Machine-learning estimates, not calculations

P63/mmc Mg(10-10) on P63/mmc Be(0001) was studied in ML-predicted r2SCAN+rVV10, where its work of separation W<sub>sep</sub> equals 1.75 J/m². monoclinic Pt<sub>3</sub>Si(11-1) on top of α-SeO<sub>2</sub>(100) was studied in ML-predicted r2SCAN+rVV10 (remark: this method failed a lab check: work of separation), where its work of separation W<sub>sep</sub> equals 0.73 J/m². tetragonal CuMnAs(100) on top of fluorite-type NiSi<sub>2</sub>(111) was studied in ML-predicted r2SCAN+rVV10, where its work of separation W<sub>sep</sub> equals 2.43 J/m². Within ML-predicted r2SCAN+rVV10, AlB2-type ThNi<sub>2</sub>(10-11) on top of hexagonal ZrNi<sub>3</sub>(10-10) is found to have a work of separation W<sub>sep</sub> of 3.65 J/m².